TiNi3 deposited on diamond (110) by ML-r2SCAN meta-GGA => interface energy E_int 3.84 J/m^2
HfSi2 on diamond(110) by ML-r2SCAN meta-GGA => interface energy E_int 3.40 J/m^2
IrGa on BeTe(001) by ML-r2SCAN meta-GGA => interface energy E_int 0.79 J/m^2
Hf5Ge3 deposited on β-Ga2O3 (100) by ML-r2SCAN meta-GGA => interface energy E_int -2.49 J/m^2
Ni3Sn4 deposited on AlGaSb2 (001) by ML-r2SCAN meta-GGA => interface energy E_int 0.71 J/m^2
NbB on ZnTe(001) by ML-r2SCAN meta-GGA => interface energy E_int 1.70 J/m^2
CoZn13 deposited on 3C-SiC (001) by ML-r2SCAN meta-GGA => interface energy E_int 1.76 J/m^2
Nb3Au deposited on CdSe (0001) by ML-r2SCAN meta-GGA => interface energy E_int 0.35 J/m^2
RuO2 deposited on AlN (10-10) by ML-r2SCAN meta-GGA => interface energy E_int -1.38 J/m^2
TiNi3 on AlGaN2(10-10) by ML-r2SCAN meta-GGA => interface energy E_int 1.54 J/m^2
PdSn4 on AlGaN2(10-10) by ML-r2SCAN meta-GGA => interface energy E_int 1.55 J/m^2
PtSn deposited on 6H-SiC (0001) by ML-r2SCAN meta-GGA => interface energy E_int 1.35 J/m^2
RuB2 deposited on GaN (000-1) by ML-r2SCAN meta-GGA => interface energy E_int 1.97 J/m^2
Pt2Sn3 deposited on ZnS (110) by ML-r2SCAN meta-GGA => interface energy E_int 1.02 J/m^2
BaSi6 deposited on Si (110) by ML-r2SCAN meta-GGA => interface energy E_int 0.45 J/m^2
BaGe6 on AlGaN2(0001) by ML-r2SCAN meta-GGA => interface energy E_int 1.08 J/m^2